Predictions of a model fitted to DFT for materials that may not exist (not first-principles results):

ML-RPBE gives the (110) facet of Zr₂CrRh [P4/mmm] a *OH adsorption energy ΔE from RPBE of -1.9 eV.
ML-r²SCAN gives amorphous Ga59Si23W18 oxide (remark: a learned potential made the glass) a total dielectric constant (electronic + ionic) of 8.
ML-r²SCAN predicts that Rb₂GeTeS₂ [Cmcm] has a r2SCAN high-frequency relative permittivity of 4.1.
ML-r2SCAN+U predicts that InTiVF₆ [C2/c] has an estimated band gap E_g of 1.6 eV.
ML-r2SCAN+rVV10 predicts that a-Ge₅₆Si₄₄ (at.%) (remark: a learned potential made the glass) has a ΔE_f of 0.2 eV atom⁻¹.
ML-r²SCAN gives the (101̄) facet of OsMn [P1̄] a vacuum work function of 4.3 eV.
ML-r²SCAN gives V12HgAg3 [Pmmm] an ω_p of 1.6 eV.
ML-r2SCAN+rVV10 gives K(110) on Al-ended AlB2(10−14) (aluminium diboride structure) (remark: this method failed a lab check) a work of separation W_sep of 1.0 J/m².
ML-r²SCAN predicts that an amorphous SiO₂/HfO₂ gate stack with 50% Ca–50% Nd oxide dipole layer (remark: a learned potential made the glass; this method failed a lab check; the HfO2 is largely crystalline) has a threshold voltage shift ΔV_th of -0.76 V.
ML-DD-RSH-CAM gives a Cl atom occupying a S lattice site (Cl(S)) in wurtz-stannite Ag₂CdSiS₄ (remark: further charges may be stable) a donor level (0/+) above E_v of 2.6 eV.
ML-r²SCAN predicts that the (100) facet of Ba₂CuAl [Amm2] has a surface energy σ of 0.4 J/m².
ML-r²SCAN predicts that SrAl2Si2O8 [P-3c1] (at 300 K) has a k_L (no isotope scattering) of 6 W m⁻¹ K⁻¹.